Output of a DFT surrogate for real and hypothetical materials.

## Ca₃GeO (001)/BaNb₇O₉ (001)
ML-r2SCAN+rVV10 results
remark: this method failed a lab check
W_sep: 1.39 J m-2